Estimates for ideal, clean interfaces

- TbAsO4(100)/Ag3PS4(100) interface: ML-predicted r2SCAN+rVV10 work of separation 0.6 J/m²
- Fd-3m PrPt2(110) on Fd-3m Ge(110): ML-predicted r2SCAN+rVV10 (remark: this method failed a lab check: work of separation) work of separation 2.6 J/m²